Estimated by a model fitted to DFT

{"formula": "ErSb(100)/CuAl(11-2)", "xc": "ML-estimated r2SCAN+rVV10", "work of separation per unit area [J/m^2]": 1.5}
{"formula": "Co2MnAl(111)/Co2FeAl(111)", "xc": "ML-estimated r2SCAN+rVV10", "work of separation per unit area [J/m^2]": 6.4}
{"formula": "Fm-3m Cu(111) on Pnma IrGe(101)", "xc": "ML-estimated r2SCAN+rVV10", "work of separation per unit area [J/m^2]": 3.1}
{"formula": "P63/mmc Tl(10-11) on P63mc GaN(10-10)", "xc": "ML-estimated r2SCAN+rVV10", "remark": "this method failed a lab check: work of separation", "work of separation per unit area [J/m^2]": 0.99}